Neural-network predictions for real and hypothetical materials (not calculations).

ML-r2SCAN meta-GGA run on HfSc3 (#166) finished: formation energy per atom = 0.08 eV atom⁻¹
ML-r2SCAN meta-GGA run on a-FeBaNb (atomic ratio Fe:Ba:Nb = 62:22:16) (remark: a learned potential made the glass) finished: formation energy per atom (E_form) = 0.23 eV atom⁻¹
ML-r2SCAN meta-GGA run on P2CoAl2Sc2 (Cmmm) finished: shear modulus of elasticity = 76 GPa
ML-r2SCAN+rVV10 run on Na2CaO2 (P-3m1) finished: estimated E_gap = 3.54 eV
ML-HSE06 hybrid DFT run on GaFe3CoNi2O9 (#91) finished: estimated E_gap = 2.50 eV
ML-r2SCAN meta-GGA run on Cu2HgSnSeTe3 (Cm), at 300 K finished: monoisotopic lattice thermal conductivity = 2.18 W/mK
ML-r2SCAN meta-GGA run on ThMgAsN (#129) finished: average lattice thermal conductivity κL at 300 K without isotope scattering (Boltzmann transport equation, r2SCAN) = 10.2 W/mK
ML-r2SCAN meta-GGA run on Y3Si5 on top of AlN (10-10) finished: interfacial energy = 1.46 J m⁻²
ML-r2SCAN+D4 run on La2SnO4 (#14) finished: formation energy per atom = -3.05 eV atom⁻¹
ML-r2SCAN with HSE06's shift run on non-crystalline Si28.4K5.7Ta1.8O64.1 (remark: a learned potential made the glass; this method failed a lab check) finished: estimated optical band gap Eg from the Tauc plot = 6.00 eV
ML-r2SCAN+rVV10 with HSE06 band edges run on CuPd (110) deposited on antifluorite-structured Li2O (111) finished: Schottky barrier to the conduction band = 4.92 eV
ML-r2SCAN+rVV10 run on C14H26Cl4Hg2Y2O4P2Se2 (P-1) finished: formation energy per atom = -0.55 eV atom⁻¹